Machine-learning estimates, not calculations

| compound | method | remark | work of separation [J/m²] |
|---|---|---|---|
| cubic Ir(100) on body-centered cubic V(100) | ML-r2SCAN+rVV10 | - | 6.4 |
| Pmn21 Cu3PSe4(010) on P-3m1 SnS2(0001) | ML-r2SCAN+rVV10 | - | 0.3 |
| tetragonal SrTiN2(001) on rhombohedral NaYS2(10-14) | ML-r2SCAN+rVV10 | - | 1.4 |
| TaN(11-20) (P-6m2) on cubic Si(111) | ML-r2SCAN+rVV10 | this method failed a lab check: work of separation | 3 |
| cubic GaP(110) on orthorhombic Bi2MoO6(120) | ML-r2SCAN+rVV10 | - | 1 |
| hexagonal Tb(10-10) on rhombohedral Ti5Al2C3(0001) | ML-r2SCAN+rVV10 | - | 2.8 |
| TiSi2(111) (Fddd) on rhombohedral CuInO2(11-20) | ML-r2SCAN+rVV10 | this method failed a lab check: work of separation | 1.9 |
| hexagonal Hf(10-11) on anti-ThCr2Si2-type La2BiO2(101) | ML-r2SCAN+rVV10 | - | 2.3 |
| hexagonal Pt2Ge(10-10) on face-centered cubic Pt(100) | ML-r2SCAN+rVV10 | - | 3.9 |
| tetragonal NbPd3(001) on cubic Li2Te(111) | ML-r2SCAN+rVV10 | this method failed a lab check: work of separation | 1.2 |
| Fm-3m ThN(100) on P63/mmc Mo2GaC(0001) | ML-r2SCAN+rVV10 | - | 3 |
| Ce(001) deposited on MgF2(100) | ML-r2SCAN+rVV10 | this method failed a lab check: a work of adhesion's change between two substrates | 0.6 |